Approximate values from a learned model (not first-principles results)

| formula | symmetry | theory | result |
|---|---|---|---|
| Zr5TiV4N5 | C2/m | ML-DFT-r2SCAN | bulk modulus 203 GPa |
| NiV3Fe4 | P4/mmm | ML-DFT-r2SCAN | predicted band gap 0.0 eV |